Q: What does ML-DFT-r2SCAN give for a (118) slab of Fe5Ni4 [I4/mmm, tetragonal]?
A: The surface energy is 2.4 J/m².

Task: estimate the ML-DFT-r2SCAN result for B2Rb2Se5 [C2/c, monoclinic] (remark: without LO-TO splitting).
Answer: highest zone-center phonon 741 cm⁻¹

Task: estimate the ML-r²SCAN with hybrid band edges result for an a-Al2Sr2O5/SiGe3 gate stack (remark: a learned potential made the glass; this method failed a lab check).
Answer: electron barrier 2.3 eV

Q: What does ML-r²SCAN+rVV10 give for RuAl(110) on CaF2(110) (fluorite structure) (remark: this method failed a lab check)?
A: The work of separation is 0.6 J/m².

Q: What does ML-DFT-r2SCAN give for amorphous Hf48Zr26La26 oxide (remark: a learned potential made the glass)?
A: The static dielectric constant is 22.

Task: estimate the ML-r²SCAN+rVV10 result for Br12CdNp6 [R-3, rhombohedral].
Answer: formation energy -1.6 eV per atom

Q: What does ML-DFT-r2SCAN give for amorphous Sb85Mg15 oxynitride with 27% N (remark: a learned potential made the glass)?
A: The formation energy is -1.4 eV/atom.

Q: What does ML-DFT-r2SCAN give for Ag3Se3Y [R-3, rhombohedral]?
A: The electron effective mass is 0.18 electron masses.

Q: What does ML-r²SCAN+rVV10 with HSE06 band edges give for a Se-on-Cl substitution (SeCl) in AsCa3Cl3 [Pm-3m, cubic] (remark: further charges may be stable)?
A: The transition level above valence band (0/-1) is 0.5 eV.

Q: What does ML-r²SCAN+rVV10 give for H10Hf4N10O8P2Zn3 [C2/c, monoclinic]?
A: The formation energy is -1.5 eV per atom.

Task: estimate the ML-DFT-PBEsol result for a (310) slab of Nb4S5 [I4/m, tetragonal].
Answer: work function 4.2 eV

Task: estimate the ML-r²SCAN+rVV10 with HSE06 band edges result for Li in an interstitial position (Li(i)) in zirconium triselenide [P2_1/m, monoclinic] (in the growth regime where the defect forms most readily) (remark: further charges may be stable).
Answer: formation energy with Fermi level in mid gap 0.4 eV